PtSe6Cl2 (P-1) by ML-r²SCAN+rVV10 -> hole effective mass 1.2 m_e
(10-11)-oriented RhBa3N3 surface (R-3) by ML-r2SCAN meta-GGA -> surface energy 0.6 J/m2
film of YAu on AlP (110) by ML-r²SCAN with HSE06 band edges (remark: this method failed a lab check) -> electron injection barrier 0.4 eV
CaNiAsO6 (P312) by ML-r2SCAN meta-GGA (remark: without LO-TO splitting) -> highest phonon wavenumber at q = 0 (without LO–TO splitting) 723 cm⁻¹
amorphous 88GeO2-12MgO (mol%) by ML-r2SCAN meta-GGA (remark: a learned potential made the glass) -> predicted band gap Eg including band-tail states 3.5 eV
cubic TbHg (100) on a tetragonal Cu2CdSiTe4 (001) substrate by ML-r²SCAN+rVV10 (remark: this method failed a lab check) -> work of interfacial separation 2.5 J/m2
HfInKSe3 (P2_1/m) by ML-HSE06 hybrid DFT -> predicted E_gap 1.1 eV
Ru2Os6Ir3Fe (P4/mmm) by ML-r2SCAN meta-GGA -> ωp 5.6 eV
Ba3Pt8Au (R3m), neutral Ba vacancy, Ba-rich by ML-GGA-PBEsol -> formation energy 2.9 eV
crystalline Mo3NbC4 in contact with a-SiO2 by ML-r2SCAN meta-GGA (remark: a learned potential made the glass) -> work of separation W_sep without relaxation 0.5 J/m2
KP2 (C2/m), (20-1) surface, from the bulk band edges by ML-HSE06 hybrid DFT -> ionisation energy 3.4 eV
LaSe on SiGe(110) by ML-r²SCAN with HSE06 band edges (remark: this method failed a lab check) -> electron injection barrier 0.9 eV
Sm2CuIn3 (P3m1), (10-13) surface by ML-r2SCAN meta-GGA -> surface energy 1.1 J/m2
a-Si0.88Sc0.08Y0.04O1.435N0.337 by ML-r2SCAN meta-GGA (remark: a learned potential made the glass) -> predicted band gap Eg including band-tail states 3.6 eV
CoCaB4 (I4/mmm) by ML-r2SCAN meta-GGA -> ΔHf -0.4 eV atom⁻¹
amorphous 29.9Y2O3–27.6La2O3–42.5TiO2 (mol%) by ML-r²SCAN+rVV10 (remark: a learned potential made the glass) -> per-atom formation energy -3.7 eV atom⁻¹
SnCa3O (Pm-3m), manganese substitutional on tin by ML-r²SCAN with HSE06 band edges (remark: further charges may be stable) -> charge-state transition level (0/+1) referenced to the VBM 0.0 eV
Al3Sr8Ba7I6N11 (P-1) by ML-r²SCAN and r²SCAN+rVV10 -> static relative permittivity 17
Ti3YBa2O9 (Cmmm), neutral titanium vacancy, in the titanium-rich limit by ML-r²SCAN+U -> formation energy 3.4 eV
(110)-oriented NbRuNa2 surface (F-43m) by ML-GGA-PBEsol -> electron work function 2.9 eV
(010)-oriented GaMg2Ca3 surface (Cmmm) by ML-r2SCAN meta-GGA -> surface energy 0.6 J/m2
tetragonal V5Si3 (110) on a rhombohedral B (10-11) substrate by ML-r²SCAN+rVV10 (remark: this method failed a lab check) -> work of interfacial separation 4.5 J/m2
Ag4KCs3Te3Se5 (P2_1/c) by ML-r²SCAN+rVV10 -> conduction-band effective mass 0.7 m_e
RbCdS3C3N3 (P2_1/c) by ML-HSE06 hybrid DFT -> predicted E_gap 4.5 eV